Neural-network predictions for real and hypothetical materials (not simulated directly):

[ML-r2SCAN+rVV10] indium gallium selenide (InGaSe) (space group P3m1): formation energy per atom = -0.32 eV atom⁻¹